Ni26Pd5AuGe29Si2Fe in Pm / ML-r²SCAN / energy of formation: -0.3 eV per atom